A fitted model's guesses for real and hypothetical materials (not calculations).

* MgTa/a-SiO2 interface: ML-r²SCAN (remark: a learned potential made the glass; this method failed a lab check) effective gate work function φm,eff 3.36 eV
* Cr3Co/a-ZrO2 interface: ML-r²SCAN (remark: a learned potential made the glass; this method failed a lab check) effective gate work function φm,eff 4.16 eV
* Ni3Ti on amorphous Al2O3: ML-r²SCAN (remark: a learned potential made the glass; this method failed a lab check) effective gate work function φm,eff 4.22 eV
* crystalline NbZrN2 on amorphous ZrO2: ML-r²SCAN (remark: a learned potential made the glass; this method failed a lab check) effective gate work function φm,eff 3.52 eV
* Ti3Au on amorphous ZrO2: ML-r²SCAN (remark: a learned potential made the glass; this method failed a lab check) effective gate work function φm,eff 3.80 eV
* Sr3Re on amorphous SiO2: ML-r²SCAN (remark: a learned potential made the glass; this method failed a lab check) effective gate work function φm,eff 2.87 eV
* LuZr/a-HfSiO4 interface: ML-r²SCAN (remark: a learned potential made the glass; this method failed a lab check) effective gate work function φm,eff 3.73 eV
* Be3Pd/a-ZrO2 interface: ML-r²SCAN (remark: a learned potential made the glass; this method failed a lab check) effective gate work function φm,eff 3.75 eV
* largely disordered TcTi on amorphous Al2O3: ML-r²SCAN (remark: a learned potential made the glass; this method failed a lab check) effective gate work function φm,eff 4.01 eV
* AgCo on amorphous ZrO2: ML-r²SCAN (remark: a learned potential made the glass; this method failed a lab check) effective gate work function φm,eff 4.07 eV
* BiTi/a-HfO2 interface: ML-r²SCAN (remark: a learned potential made the glass; this method failed a lab check) effective gate work function φm,eff 3.72 eV
* V3Hf/a-Al2O3 interface, interfacial oxygen 4.5 nm⁻²: ML-r²SCAN (remark: a learned potential made the glass; this method failed a lab check) effective gate work function φm,eff 3.67 eV
* La3Sr/a-SiO2 interface: ML-r²SCAN (remark: a learned potential made the glass; this method failed a lab check) effective gate work function φm,eff 2.97 eV
* Au3Pt/a-Al2O3 interface: ML-r²SCAN (remark: a learned potential made the glass; this method failed a lab check) effective gate work function φm,eff 5.19 eV
* largely disordered SrSc/a-Al2O3 interface, interfacial oxygen 4.5 nm⁻²: ML-r²SCAN (remark: a learned potential made the glass; this method failed a lab check) effective gate work function φm,eff 3.09 eV
* LaTa/a-ZrO2 interface: ML-r²SCAN (remark: a learned potential made the glass; this method failed a lab check) effective gate work function φm,eff 3.57 eV